Task: estimate the ML-r2SCAN, quasi-harmonic to first order result for cubic CaPb (Fm-3m).
Answer: mean linear thermal expansion coefficient at room temperature from r2SCAN 21.0 ppm/K